Surrogate-model predictions

Formula & Functional & Remark & Result \\
\hline
C15 PrPt2 (110)/cubic K2PtCl6 (110) & estimated r2SCAN+rVV10 & this method failed a lab check: work of separation & work of separation per unit area 1.7 J/m2 \\
P63/mmc Ti2GaC(0001) on Pnma LaAsTe(001) & estimated r2SCAN+rVV10 & this method failed a lab check: work of separation & work of separation per unit area 2.8 J/m2 \\
P63/mmc Ti2AlN(10-10) on R-3 Y6WO12(11-20) & estimated r2SCAN+rVV10 & this method failed a lab check: work of separation & work of separation per unit area 1.1 J/m2 \\
hexagonal NbAu$_2$ (10$\bar{1}$0)/orthorhombic Cu$_2$SnTe$_3$ (101) stack & estimated r2SCAN+rVV10 & - & work of separation per unit area 2.7 J/m2 \\
cubic YPt$_3$ (100)/orthorhombic PtSi (100) stack & estimated r2SCAN+rVV10 & - & work of separation per unit area 4.1 J/m2 \\
orthorhombic Cu$_3$Ge (001)/hexagonal WC (10$\bar{1}$0) stack & estimated r2SCAN+rVV10 & - & work of separation per unit area 2.7 J/m2 \\
tetragonal YVO$_4$ (110)/orthorhombic SrCaSn (100) stack & estimated r2SCAN+rVV10 & - & work of separation per unit area 0.9 J/m2 \\
cubic Ag (111)/cubic LiTl (111) stack & estimated r2SCAN+rVV10 & - & work of separation per unit area 1.5 J/m2 \\
hexagonal MgB$_2$ (0001)/cubic ScPt (111) stack & estimated r2SCAN+rVV10 & - & work of separation per unit area 4.1 J/m2 \\
cubic Au (111)/orthorhombic K$_2$Se$_3$ (110) stack & estimated r2SCAN+rVV10 & this method failed a lab check: work of separation & work of separation per unit area 0.7 J/m2 \\
cubic BaMoO$_3$ (100)/orthorhombic AgCuS (010) stack & estimated r2SCAN+rVV10 & this method failed a lab check: work of separation & work of separation per unit area 1 J/m2 \\
orthorhombic PbCl$_2$ (001)/orthorhombic BaZnOS (010) stack & estimated r2SCAN+rVV10 & - & work of separation per unit area 0.5 J/m2 \\
Pm-3m ScPt3(111) on Fd-3m Ge(110) & estimated r2SCAN+rVV10 & this method failed a lab check: work of separation & work of separation per unit area 2.9 J/m2 \\
orthorhombic TaIrTe$_4$ (001)/orthorhombic Rb$_2$PtS$_2$ (011) stack & estimated r2SCAN+rVV10 & this method failed a lab check: work of separation & work of separation per unit area 0.4 J/m2 \\
cubic MgO (100)/rhombohedral NaN$_3$ (11$\bar{2}$0) stack & estimated r2SCAN+rVV10 & - & work of separation per unit area 0.5 J/m2 \\
P6/mmm MgB2(10-10) on P42/mnm ZnF2(100) & estimated r2SCAN+rVV10 & this method failed a lab check: work of separation & work of separation per unit area 1.8 J/m2 \\
P6/mmm YSi2(11-20) on P21/m ZrS3(001) & estimated r2SCAN+rVV10 & this method failed a lab check: work of separation & work of separation per unit area 0.7 J/m2 \\
orthorhombic SrSn (010)/hexagonal NbN (10$\bar{1}$0) stack & estimated r2SCAN+rVV10 & - & work of separation per unit area 1.3 J/m2 \\
cubic K$_2$O (110)/tetragonal AlInP$_2$ (112) [zincblende (110)] stack & estimated r2SCAN+rVV10 & - & work of separation per unit area 1.3 J/m2 \\
TiSi$_2$ (010) [Cmcm]/orthorhombic Pd$_3$S (001) stack & estimated r2SCAN+rVV10 & - & work of separation per unit area 3.4 J/m2 \\
orthorhombic Rh$_2$S$_3$ (010)/cubic MgRh$_2$O$_4$ (110) stack & estimated r2SCAN+rVV10 & - & work of separation per unit area 2.2 J/m2 \\
tetragonal NbGa$_3$ (001)/tetragonal CuGaSe$_2$ (110) stack & estimated r2SCAN+rVV10 & this method failed a lab check: work of separation & work of separation per unit area 1.4 J/m2 \\
cubic Cr (111)/cubic ZnTe (110) stack & estimated r2SCAN+rVV10 & this method failed a lab check: work of separation & work of separation per unit area 1.6 J/m2 \\
hexagonal PbI$_2$ (0001)/cubic NaF (100) stack & estimated r2SCAN+rVV10 & - & work of separation per unit area 0.2 J/m2 \\
cubic CaO (100)/orthorhombic CrSBr (001) stack & estimated r2SCAN+rVV10 & - & work of separation per unit area 0.3 J/m2 \\
tetragonal La$_2$BiO$_2$ (101)/tetragonal NdSF (001) stack & estimated r2SCAN+rVV10 & this method failed a lab check: work of separation & work of separation per unit area 1.1 J/m2 \\
cubic AlP (100)/tetragonal Ba$_2$PbO$_4$ (001) stack & estimated r2SCAN+rVV10 & - & work of separation per unit area 1.3 J/m2 \\
cubic Rh (100)/tetragonal Cr$_5$B$_3$ (001) stack & estimated r2SCAN+rVV10 & - & work of separation per unit area 6.5 J/m2 \\
In (101) on top of InTaO$_4$ (010) & estimated r2SCAN+rVV10 & this method failed a lab check: a work of adhesion's change between two substrates & interface separation energy 0.9 J/m2 \\
cubic AlP (110)/orthorhombic ScAlN$_2$ (110) [wurtzite (10-10)] stack & estimated r2SCAN+rVV10 & - & work of separation per unit area 1.4 J/m2 \\
orthorhombic Ru$_5$Si$_3$ (010)/tetragonal BaNb$_4$O$_6$ (001) stack & estimated r2SCAN+rVV10 & - & work of separation per unit area 1.8 J/m2 \\
hexagonal Sm (0001)/orthorhombic Hf$_3$AlN (010) stack & estimated r2SCAN+rVV10 & - & work of separation per unit area 2.9 J/m2 \\